Neural-network predictions for real and hypothetical materials

Within ML-r2SCAN, the (101) surface of YNbSi (Pnma) is found to have a work function Φ of 3.14 eV.